Surrogate-model predictions

- I4/mcm Hf2Si(101) on Pm-3m Ti3InN(100): estimated r2SCAN+rVV10 ideal work of separation 3.36 J/m^2
- Pb (001) deposited on Ti-terminated Ti2SnC (0001): estimated r2SCAN+rVV10 (remark: this method has passed no lab check, and failed one on pairs that react) ideal work of separation 2.52 J/m^2
- orthorhombic ZrGe2 (001)/cubic TiC (100): estimated r2SCAN+rVV10 ideal work of separation 2.21 J/m^2
- Ca (001) deposited on Ta-terminated ε-TaN-type TaN (0001): estimated r2SCAN+rVV10 (remark: this method has passed no lab check, and failed one on pairs that react) ideal work of separation 2.88 J/m^2
- orthorhombic Ti9Se2 (010)/rock-salt KI (100): estimated r2SCAN+rVV10 (remark: this method failed a lab check: work of separation) ideal work of separation 0.53 J/m^2
- hexagonal Mg (0001)/4H SiC (0001)A: estimated r2SCAN+rVV10 (remark: this method failed a lab check: work of separation) ideal work of separation 2.9 J/m^2
- cubic YZn (100)/hexagonal MgTe (10-10): estimated r2SCAN+rVV10 (remark: this method failed a lab check: work of separation) ideal work of separation 1.14 J/m^2
- I4/mmm TiGa3(001) on Fm-3m PtIn2(110): estimated r2SCAN+rVV10 ideal work of separation 2.25 J/m^2
- trigonal BaZnO2 (0001)/tetragonal Ba2CaWO6 (101): estimated r2SCAN+rVV10 ideal work of separation 1.78 J/m^2
- tetragonal NbP (001)/hexagonal CuScO2 (10-10): estimated r2SCAN+rVV10 (remark: this method failed a lab check: work of separation) ideal work of separation 2.4 J/m^2
- tetragonal Mo2B (001)/rhombohedral NaTmS2 (10-14): estimated r2SCAN+rVV10 (remark: this method failed a lab check: work of separation) ideal work of separation 1.95 J/m^2
- cubic ScAl3 (111)/orthorhombic Ag2SO4 (001): estimated r2SCAN+rVV10 (remark: this method failed a lab check: work of separation) ideal work of separation 1.94 J/m^2
- β′-TaRu (101)/trigonal SiTe2 (01-11): estimated r2SCAN+rVV10 ideal work of separation 2.99 J/m^2
- cubic SrTiO3 (110)/rhombohedral NaInSe2 (10-14): estimated r2SCAN+rVV10 ideal work of separation 0.64 J/m^2
- AlB2-type YbSi2 (10-11)/cubic ScF3 (110): estimated r2SCAN+rVV10 (remark: this method failed a lab check: work of separation) ideal work of separation 1.01 J/m^2
- P63/mmc Re(0001) on P6/mmm YSi2(10-10): estimated r2SCAN+rVV10 ideal work of separation 3.7 J/m^2